Estimates, from a fitted model

For each compound: ML-estimated formation enthalpy [eV per atom]; ML-estimated melting point [kelvin]; ML-estimated bulk modulus [GPa]; ML-estimated highest phonon frequency ω_max [cm⁻¹]
DyAsS4 is -1.0, 1186, 43.2, 441
TmOF is -4.2, 2378, 144, 540
La2Y is -0.04, 1237, 31.5, 133
Cs3ZnHgBr6 is -1.6, 689, 11.6, 210
Bi3Co5 (P63/mcm) is 0.13, 1094, 107, 233
Cd2C is 0.58, 963, 94, 371
tetragonal RbP3 (#140) is -0.33, 783, 13.2, 598
Ag2Au is -0.04, 1236, 128, 158
YGe3 is -0.53, 1240, 78, 226
Nd2EuO4 is -3.6, 2212, 111, 501
PrZn11 is -0.24, 1143, 84, 246
Ru7C3 is 0.10, 1871, 312, 658
GdInSSe2 is -1.4, 1321, 55, 298
BiS0.3Se0.7I is -0.37, 799, 23.3, 255
HgS0.532Te0.798 is -0.18, 784, 33.0, 294
Eu17Si4 is -0.34, 1067, 20.0, 170